Estimated by a model fitted to DFT

Within ML-estimated HSE06, C on In's site next to interstitial F in bixbyite In2O3 (remark: shallow levels aren't counted) is found to have a position of the +2/+1 level above the VBM of 0.17 eV.
Substitutional La on the Mo site and Ge at a site normally held by Mo side by side in 2H-MoS2 was studied in ML-HSE06 (remark: shallow levels aren't counted), where its -2/-3 level, VBM-referenced equals 1.43 eV.